Estimated by a model fitted to DFT

ML-predicted r2SCAN+rVV10 gives the fcc Co(110)/GeF₂(101) interface (remark: this method failed a lab check: work of separation) a work of interfacial separation of 1.5 J/m^2.